Estimates, from a fitted model

Columns: ML-estimated lattice constant a [nm]; ML-estimated thermal conductivity [W/(cm K)]
ZnCaO<sub>2</sub> (space group P3<sub>1</sub>21): 0.5621, 0.0423
Zn<sub>2</sub>H<sub>8</sub>Se<sub>3</sub>N<sub>2</sub>O<sub>12</sub> (space group P2<sub>1</sub>3): 0.929, 0.0096
Au<sub>4</sub>GeCo (space group F-43m): 0.639, 0.170
Rh<sub>6</sub>In<sub>7</sub>Nd<sub>7</sub> (space group P4/mbm): 0.780, 0.115
BaNiFeBiO6 (space group R-3c): 0.5664, 0.0267
Nb<sub>2</sub>Mg<sub>2</sub>O<sub>7</sub> (space group Fd-3m): 0.990, 0.0200
NiK<sub>2</sub>H<sub>4</sub>Br<sub>4</sub>O<sub>2</sub> (space group P4<sub>2</sub>/mnm): 0.723, 0.0089
Ag<sub>5</sub>PrB (space group P4/mmm): 0.4883, 0.213